Estimated by a model fitted to DFT

1. cubic BeTe(110) covered by tetragonal Cs₂HgO₂(001): surrogate r2SCAN+rVV10 work of separation 0.2 J/m²
2. P6/mmm MgB2(10-10) on R-3m Ti8C5(0001): surrogate r2SCAN+rVV10 work of separation 5.5 J/m²
3. P63/mmc MnAs(10-10) on P4/nmm Ta2Se(001): surrogate r2SCAN+rVV10 work of separation 0.4 J/m²
4. trigonal MgI₂(0001) covered by hexagonal ThNi₂(101̄1): surrogate r2SCAN+rVV10 (remark: this method failed a lab check: work of separation) work of separation 0.3 J/m²
5. cubic TbAs(100) covered by orthorhombic Ta₅B₆(111): surrogate r2SCAN+rVV10 work of separation 2.2 J/m²
6. cubic NaI(100) covered by cubic Ni(111): surrogate r2SCAN+rVV10 (remark: this method failed a lab check: work of separation) work of separation 0.7 J/m²
7. cubic FeSi(110) covered by cubic PtIn₂(110): surrogate r2SCAN+rVV10 (remark: this method failed a lab check: work of separation) work of separation 2.9 J/m²
8. orthorhombic InI(010) covered by cubic CoSi(110): surrogate r2SCAN+rVV10 (remark: this method failed a lab check: work of separation) work of separation 0.7 J/m²
9. CuPd(110)/MgF₂(110) (rutile type): surrogate r2SCAN+rVV10 (remark: this method failed a lab check: a work of adhesion's change between two substrates) work of separation 0.6 J/m²
10. I4/mcm SrS2(112) on Fm-3m CoO(100): surrogate r2SCAN+rVV10 work of separation 1.1 J/m²
11. hexagonal CdS(101̄0) covered by hexagonal Mg(101̄0): surrogate r2SCAN+rVV10 (remark: this method failed a lab check: work of separation) work of separation 0.9 J/m²
12. cubic Cu₃NbS₄(110) covered by tetragonal FePt(100): surrogate r2SCAN+rVV10 (remark: this method failed a lab check: work of separation) work of separation 2.2 J/m²
13. rhombohedral KLaTe₂(101̄4) covered by cubic HfRu(110): surrogate r2SCAN+rVV10 (remark: this method failed a lab check: work of separation) work of separation 1.4 J/m²
14. tetragonal CaO₂(001) covered by orthorhombic ZrGe₂(001): surrogate r2SCAN+rVV10 (remark: this method failed a lab check: work of separation) work of separation 3.3 J/m²
15. cubic Pb(110) covered by rhombohedral As(0001): surrogate r2SCAN+rVV10 work of separation 0.6 J/m²
16. cubic LaBi(100) covered by cubic Al(110): surrogate r2SCAN+rVV10 work of separation 1 J/m²